## La2Sn2O7 (lanthanum tin oxide) (space group Fd-3m)
ML-r²SCAN shifted to the HSE06 gap + spin-orbit coupling results
onset of direct absorption at 1 per μm: 4.65 eV